Neural-network predictions for materials that may not exist (not simulated directly)

When Ba3 La2 O6 [C2/m, No. 12] is calculated with ML-HSE, the predicted VBM–CBM gap is 4.00 eV. We ran an ML model of a learned potential on amorphous Mg51Y31Al18 oxynitride with 23% N and found that its mass density (ρ) is 3.78 g/cm^3. We ran ML-r²SCAN on copper molybdenum oxide (CuMoO3) [P-42m, No. 111] and found that its bulk elastic modulus is 178 GPa. We ran ML-r²SCAN on the (102) surface of Ho3Mo3CoSi2 [Amm2] and found that its E_surf is 1.78 J/m^2. We ran ML-r2SCAN with hybrid band edges on amorphous La0.7Ta0.3O1.8 on InAs (remark: a learned potential made the glass; this method failed a lab check) and found that its electron tunneling barrier is 3.41 eV. We ran ML-r2SCAN+rVV10 on C12H12Cl3N2Sb [P-1, No. 2] and found that its hole effective mass is 6.3 m0. When the Ca-Ni-Ga compound Ca3NiGa2 [C2/c, No. 15] is calculated with ML-r²SCAN, the predicted VBM–CBM gap is 0.00 eV. We ran ML-r2SCAN with HSE06's shift on amorphous SnGeSe (atomic ratio Sn:Ge:Se = 8:16:76) (remark: a learned potential made the glass; this method failed a lab check) and found that its predicted Tauc gap is 1.51 eV.